Rb₃Fe(PO₄)₂ [C2/c, monoclinic], 300 K | ML-r2SCAN+U | lattice thermal conductivity including grain-boundary scattering (100 nm grains): 1.10 W/mK
LaCo₄GaS₈ [F4̄3m, cubic], 300 K | ML-r2SCAN | lattice thermal conductivity including grain-boundary scattering (100 nm grains): 3.76 W/mK
GeAu₂F₈ [P4/nmm, tetragonal], 300 K | ML-r2SCAN+rVV10 | lattice thermal conductivity including grain-boundary scattering (100 nm grains): 1.37 W/mK
BaCdO₂ [Pnma, orthorhombic], 300 K | ML-r2SCAN | lattice thermal conductivity including grain-boundary scattering (100 nm grains): 2.70 W/mK
RbCoIrF₆ [P3̄1c, trigonal], 300 K | ML-r2SCAN+U | lattice thermal conductivity including grain-boundary scattering (100 nm grains): 1.33 W/mK
CaPdTeO₆ [P312, trigonal], 300 K | ML-r2SCAN | lattice thermal conductivity including grain-boundary scattering (100 nm grains): 8.9 W/mK
MgMn2As2 [P-3m1], at 300 K | ML-r2SCAN | lattice thermal conductivity including grain-boundary scattering (100 nm grains): 2.12 W/mK
LiAlO₂ (lithium aluminium oxide) [P4₁2₁2, tetragonal], 300 K | ML-r2SCAN | lattice thermal conductivity including grain-boundary scattering (100 nm grains): 9.3 W/mK
GdFeO3-type BiRhO₃, 300 K | ML-r2SCAN+rVV10 | lattice thermal conductivity including grain-boundary scattering (100 nm grains): 2.90 W/mK
ordered Hg₀.₅Cd₀.₅Se [R3m, rhombohedral], 300 K | ML-r2SCAN+rVV10 | lattice thermal conductivity including grain-boundary scattering (100 nm grains): 0.73 W/mK
Ca₂CdTeO₆ [R3̄, rhombohedral], 300 K | ML-r2SCAN | lattice thermal conductivity including grain-boundary scattering (100 nm grains): 2.07 W/mK
Sr2Sm2MnO6 [P213], at 300 K | ML-r2SCAN+U | lattice thermal conductivity including grain-boundary scattering (100 nm grains): 1.47 W/mK
NaBe₂PH₂ [Cmcm, orthorhombic], 300 K | ML-r2SCAN | lattice thermal conductivity including grain-boundary scattering (100 nm grains): 4.6 W/mK
KSrB₅O₉ [P2₁/c, monoclinic], 300 K | ML-r2SCAN | lattice thermal conductivity including grain-boundary scattering (100 nm grains): 1.48 W/mK
SrCaMnS₃ [Pnma, orthorhombic], 300 K | ML-r2SCAN | lattice thermal conductivity including grain-boundary scattering (100 nm grains): 1.58 W/mK
NdScBiIO₄ [P1̄, triclinic], 300 K | ML-r2SCAN | lattice thermal conductivity including grain-boundary scattering (100 nm grains): 1.90 W/mK